{"compound": "Nb2Cu2SiBi5O15", "space_group": "Cc", "method": "ML-r2SCAN", "me* [m0]": 2.0}
{"compound": "(100)-oriented PbSc2O4 surface", "space_group": "Pnma", "method": "ML-r2SCAN", "ionisation energy [eV]": 4.9}
{"compound": "monolayer WSi2N4 on Sn(101)", "method": "ML-r²SCAN+rVV10", "work per unit area to rigidly separate the interface [J m-2]": 0.3}
{"compound": "Tl2O(0001)/TiP2S6(100)", "method": "ML-r²SCAN+rVV10 with HSE06 band edges", "valence band offset of Tl2O with respect to TiP2S6 [eV]": 1.6}
{"compound": "Lu2Mg2Cd6Ge2Se13", "space_group": "P-3m1", "method": "ML-DD-r²SCANH with spin-orbit coupling", "predicted bandgap energy [eV]": 1.4}
{"compound": "LaYMgScIn3", "space_group": "F-43m", "method": "ML-PBEsol", "ρ(300 K) [μΩ cm]": 47}
{"compound": "amorphous As75Al25 oxynitride with 16% N", "method": "ML-HSE06", "remark": "a learned potential made the glass", "predicted bandgap energy with band tails included [eV]": 3.8}
{"compound": "Ga3S7", "space_group": "Cm", "method": "ML-r²SCAN+rVV10", "bulk modulus K [GPa]": 24}
{"compound": "Rh2S8Sb", "space_group": "C2/m", "method": "ML-r2SCAN", "plasma frequency [eV]": 1.9}
{"compound": "TiAl(101)/W-terminated W2B(001) (CuAl2 type) stack", "method": "ML-r²SCAN+rVV10", "remark": "this method failed a lab check", "ideal work of separation (W_sep) [J m-2]": 4.8}
{"compound": "Sr4MoWO10", "space_group": "Cmcm", "method": "ML-r²SCAN+rVV10", "bulk modulus K [GPa]": 109}
{"compound": "H3Sm3Te2O12", "space_group": "Ia-3d", "method": "ML-r2SCAN", "Tr(κL)/3 of the isotopically pure material at 300 K (BTE, r2SCAN functional) [W/m·K]": 4}